| compound | space group | functional | remark | result |
|---|---|---|---|---|
| C13H13N3O3 | P-1 | ML-r2SCAN+rVV10 | - | predicted band gap 2.34 eV |
| monolayer ZrSe2 on Ir(111) | - | ML-r2SCAN+rVV10 with HSE06 band edges | this method failed a lab check | n-type SBH 0.47 eV |
| SrMg2Si2 | I4/mmm | ML-DFT-r2SCAN | - | rigidity modulus 43.0 GPa |
| amorphous Ga45.7O26.1N28.3 | - | ML-DFT-r2SCAN | a learned potential made the glass | static relative permittivity 12.5 |